Surrogate-model predictions

* 3C-SiC, Lu_Si–V_Si pair, q = +3: surrogate HSE06 diffusion barrier 5.61 eV
* α-quartz SiO2, nearest-neighbour pair of C on the Si sublattice and Se at a site normally held by O: ML-HSE06 binding energy (positive if they attract) (C_Si(0) + Se_O(+1) → C_Si–Se_O(+1)) 1.51 eV
* wurtzite GaN [P63mc], Ta at a site normally held by Ga directly beside As at a site normally held by N: ML-predicted HSE06 binding energy evaluated at mid-gap 0.13 eV
* monoclinic ZrO2, substitutional Se on the O site and the Al-on-Zr substitution side by side: ML-predicted HSE06 neutral-state association energy 2.14 eV